Rough figures, taken from calculations and perturbed at random.

Applied to a lithium–lithium defect pair (Li_Mg–Li_Mg) in periclase (magnesium monoxide), approximate DFT-HSE06 gives the association energy (Fermi level in the middle of the gap, isolated defects minus complex) as about -0.28 eV.
If you need the GB segregation free energy for Mo in Rh at 500 K, approximate DFT-r2SCAN gives -0.07 eV.
Approximate r²SCAN+rVV10 with HSE06 band edges | a LiI(100) (Fm-3m)/ScAuSn(100) (F-43m) stack | conduction band offset of LiI with respect to ScAuSn | 1.46 eV
Property: conduction band offset of HfS2 with respect to Mo0.75W0.25Se2; system: the 2D heterostructure HfS2/MoxW1−xSe2 (x = 0.75); approximate r²SCAN+rVV10 with HSE06 band edges value: -0.91 eV.
What does approximate DFT-r2SCAN give for the activation energy for diffusion (Ea) of vacancy-mediated nickel diffusion on the gold sublattice in fcc gold (remark: 2 of the search's elastic bands or relaxations gave no result, which could hide a lower path)? about 1.64 eV.
Within approximate DFT-HSE06, the association energy (neutral defects, isolated defects minus complex) for a silicon–titanium defect pair (Si_Hf–Ti_Hf) in hafnon (hafnium(IV) silicate) comes to -0.34 eV.
For the transition level ε(+/0) measured from the VBM for a nitrogen–tantalum defect pair (N_O–Ta_Sn) in rutile tin(IV) oxide, the approximate DFT-HSE06 value is about 1.79 eV.
The approximate r²SCAN with HSE06 band edges result for the p-type Schottky barrier of WIr/InAs(100) (remark: this method failed its lab check) is about 0.13 eV.
In the case of bismuth occupying the arsenic site at the boundary between the In0.25Ga0.75As layer and the underlying GaAs(001) (at a coverage of 1.56 × 10¹⁴ atoms cm⁻²), the relative energy when substituting for As in the 8th GaAs atomic layer (main interface site = 0) from approximate DFT-r2SCAN is about 0.03 eV.
Estimated segregation energy per defect for a Σ5(210) CSL boundary in Cu decorated with O at interstice no. 1 (approximate DFT-r2SCAN): about -0.84 eV.
The approximate DFT-r2SCAN result for the conduction band offset of Si0.5Ge0.5 with respect to Si of the interface of Si0.5Ge0.5 on Si(111) (remark: the alloy is an ordered stand-in) is 0.15 eV.
Within approximate r²SCAN+rVV10 with HSE06 band edges, the valence band offset of PtSe2 with respect to LaOI for the 2D heterostructure LaOI/PtSe2 (remark: this method failed a lab check: barrier for holes) comes to about 1.1 eV.
Density functional theory with approximate DFT-HSE06 puts the transition level ε(0/−) measured down from the CBM for P on Ge's site next to a vacancy of Ge in zinc-blende SiGe (F-43m, an ordered alloy) (remark: P_Ge–v_Ge(0) can rearrange into a lower defect; P_Ge–v_Ge(-1) can rearrange into a lower defect; the host may rearrange around P_Ge–v_Ge(-1); P_Ge–v_Ge can rearrange into a lower defect) at 0.84 eV.
The predicted work of separation for a LaCuO3(01-12) (R-3c)/ZrS(001) (P4/nmm) junction, using approximate r²SCAN+rVV10, is about 2.2 J m-2.
The approximate r²SCAN+rVV10 with HSE06 band edges functional places the conduction band offset of ZrSeS with respect to MoSe2 for the 2D heterostructure ZrSeS/MoSe2 at -0.7 eV.
In this work, the interface segregation energy with respect to a bulk-like site in In0.5Al0.5P for Sc substituting for Al, Ga or In at the In0.5Al0.5P/In0.5Ga0.5P(001) interface (at a coverage of 1.55 × 10¹⁴ atoms cm⁻²) at the approximate DFT-HSE06 level is about -0.02 eV.
For a lanthanum–yttrium defect pair (La_Zr–Y_Hf) in hafnium zirconate (Pc, ordered arrangement of the alloy atoms), the transition level ε(0/2−) measured from the VBM expected from approximate PBE0 is 1.9 eV.
Within the approximate DFT-HSE06 approximation, the association energy (La_Al^{•} + O_i^{•} ⇌ (La_Al-O_i)^{••}, isolated defects minus complex) for a lanthanum–oxygen defect pair (La_Al–O_i) in alpha-aluminum(III) oxide (R-3c) takes the value 0.65 eV.
